compound  symmetry  method  bulk modulus B [GPa]
Pd7SnAs2  I4/mmm  ML-r²SCAN  153